Estimated by a model fitted to DFT

At the ML-HSE06 level, a Mn atom occupying a Ga site next to Ti on the Ga site in beta-Ga2O3 (C2/m) (remark: shallow levels aren't counted) shows a position of the +1/0 level above the VBM of 2.32 eV.